{"formula": "Ba2AcTi3AsO8", "sg": "Pmma", "xc": "ML-G0W0 with spin-orbit coupling", "estimated band gap [eV]": 1.4}
{"formula": "Ba1 Cu2 S4 Th1", "sg": "#12", "xc": "ML-HSE06", "estimated band gap [eV]": 1.9}
{"formula": "Sr2NiPtO6", "sg": "Cm", "xc": "ML-HSE06", "estimated band gap [eV]": 0.4}
{"formula": "F6 Ga1 Ni1 Rb1", "sg": "#74", "xc": "ML-HSE06", "estimated band gap [eV]": 5.7}